Formula & Space group & Functional & Interband ε2 (2 eV) \\
\hline
CrRh$_{4}$Ge$_{2}$ & R$\bar{3}$m, No. 166 & ML-DFT (r2SCAN) & 24.1 \\